Neural-network predictions for real and hypothetical materials (not calculations)

a film of AlHf on a-ZrO$_2$, with 7 O/nm² at the interface was studied in ML-r²SCAN (remark: a learned potential made the glass), where its rigid work of separation equals 3.24 J m⁻².
Within ML-r2SCAN+rVV10, Sn3Se2Br2 (F-43m) (at 300 K) is found to have an isotopically pure lattice thermal conductivity of 0.52 W m-1 K-1.
Within ML-r²SCAN, a-SiO$_2$/(Mg,Ra)O$_x$/a-HfO$_2$ (Mg:Ra = 75:25 in the interlayer) (remark: a learned potential made the glass; this method failed a lab check; the HfO2 is largely crystalline) is found to have a threshold voltage shift of -0.616 V.
a Ti (0001) coating on Nb$_2$O$_5$ (100) was studied in ML-r2SCAN+rVV10 (remark: this method failed a lab check), where its ideal work of separation equals 4.66 J m⁻².
Within ML-r2SCAN with hybrid band edges, an a-Sm$_{0.5}$Si$_{0.5}$O$_{1.07}$N$_{0.46}$/GaN gate stack (remark: a learned potential made the glass; this method failed a lab check; 4f levels left out) is found to have an electron barrier height of 2.01 eV.
The (111) surface of HoGa2 (Fd-3m) was studied in ML-r²SCAN, where its E$_{surf}$ equals 1.22 J m⁻².
K$_4$PbBr$_6$ (R-3c) was studied in ML-r2SCAN+rVV10, where its hole effective mass m$_h$* equals 4.0 m_e.
Within ML-r2SCAN+rVV10, a Sb (0001) coating on Sr-terminated SrZrO$_3$ (101) (remark: this method failed a lab check) is found to have an ideal work of separation of 0.36 J m⁻².
MnCr$_2$Fe$_2$GeO$_9$ (P-42m) was studied in ML-r2SCAN+U, where its estimated bandgap equals 1.54 eV.
Within ML-r2SCAN+rVV10, TaSe$_4$ (C2/c) is found to have a hole effective mass m$_h$* of 1.48 m_e.
La7ScGe2Te4S2 (R3m) was studied in ML-r2SCAN+rVV10, where its unscreened plasma frequency equals 2.43 eV.
Within ML-r²SCAN, CsBaRhH$_6$ (F-43m) is found to have an electron effective mass m* of 0.81 m_e.
The (1 1 0) facet of KCa$_4$Ta$_3$MoS$_{10}$ (P4/mmm) was studied in ML-r2SCAN+rVV10, where its E$_{surf}$ equals 0.63 J m⁻².
an Os (0001) coating on MgTiO$_3$ (0001) was studied in ML-r2SCAN+rVV10 with HSE06 band edges, where its n-SBH equals 2.14 eV.
Within ML-PBEsol+SOC, Sr$_7$Zn$_5$Sn$_3$Au$_2$ (P6$_3$mc) is found to have an electrical resistivity at 300 K of 100 μΩ-cm.
Zr$_4$NiCuSb$_2$ (Pm) was studied in ML-r²SCAN, where its unscreened plasma frequency equals 2.70 eV.